Predictions of a model fitted to DFT for materials that may not exist (not first-principles results).

[ML-r²SCAN+rVV10] tetragonal CuGaSe₂ (110) covered by tetragonal RbN₃ (100): shortest distance across the interface = 2.04 angstrom